{"compound": "CoCu3", "space_group": "Pmma, #51", "system": "(021) slab", "method": "ML-r²SCAN", "vacuum work function [eV]": 4.68}
{"compound": "Gd3GaS6", "space_group": "Cmc21, #36", "system": "substitutional terbium impurity at the gallium site (TbGa), under the most favorable growth conditions for the defect", "method": "ML-r2SCAN+rVV10 with HSE06 band edges", "remark": "further charges may be stable", "defect formation energy E^f for a mid-gap Fermi level [eV]": 1.27}
{"compound": "GeB3 (110) [Imma] covered by tetragonal Cr5B3 (001)", "method": "ML-r2SCAN+rVV10", "remark": "this method failed a lab check", "separation work [J/m^2]": 4.40}
{"compound": "CaPb4O9", "space_group": "P2/c, #13", "system": "(100) slab", "method": "ML-r2SCAN+U", "ionization potential [eV]": 6.95}